Estimated by a model fitted to DFT

According to ML-predicted HSE06, a complex of C in place of one O atom and La replacing a Si atom in hafnon, HfSiO4 has an association energy for C_O(+4) + La_Si(-1) → C_O–La_Si(+3) of 4.19 eV.

According to ML-HSE06, an extra F atom between lattice sites in the first coordination shell of the Ag_C substitutional defect in 4H-SiC (P63mc) has a binding energy (positive if they attract) (Ag_C(+1) + F_i(+1) → Ag_C–F_i(+2)) of 1.58 eV.

According to ML-predicted HSE06, the 1NN complex of an extra Fe atom between lattice sites with a vacancy left by a missing Ti atom in tetragonal SrTiO3 (I4/mcm) has a binding energy, neutral complex from neutral partners of 4.3 eV.

At the ML-estimated HSE06 level, a nearest-neighbor pair of interstitial Mn and Sb in place of one Sn atom in cassiterite (SnO2) shows a defect-pair binding energy for Sb_Sn(+1) + Mn_i(+2) → Sb_Sn–Mn_i(+3) of -0.77 eV.

At the ML-estimated HSE06 level, a complex of a Se_N substitution and the gallium vacancy in hexagonal GaN shows a neutral-state association energy of 4.5 eV.

According to ML-HSE06, O at an interstitial site adjacent to S occupying one O site in hexagonal La2O3 (P-3m1) has a binding energy (positive if they attract) (between neutral defects) of 1.35 eV.

At the ML-predicted HSE06 level, a Te_O substitution next to a H_i interstitial in rock-salt MgO shows a neutral complex dissociation energy of 0.29 eV.

At the ML-predicted HSE06 level, substitutional Be on the Ge site in the first coordination shell of the O interstitial in zinc-blende SiGe (F-43m) (an ordered alloy) shows a binding energy of the complex formed via Be_Ge(-2) + O_i(0) → Be_Ge–O_i(-2) of 0.5 eV.

According to surrogate HSE06, C at a Hf site next to interstitial F in monoclinic HfO2 has a binding energy of the -3 complex of 0.51 eV.

According to estimated HSE06, gallium on the zinc site paired with an extra, interstitial lithium atom in wurtzite ZnO has a binding energy associated with Ga_Zn(+1) + Li_i(+1) → Ga_Zn–Li_i(+2) of -0.56 eV.

At the ML-estimated HSE06 level, one O atom in an interstitial position immediately neighbouring a vacant N site in β-Si3N4 shows an energy gain upon v_N(-1) + O_i(-2) → v_N–O_i(-3) of 0.35 eV.

According to ML-estimated HSE06, Ag on Si's site next to F on O's site in α-quartz SiO2 has a binding energy (positive if they attract) (Ag_Si(-3) + F_O(+1) → Ag_Si–F_O(-2)) of 4.65 eV.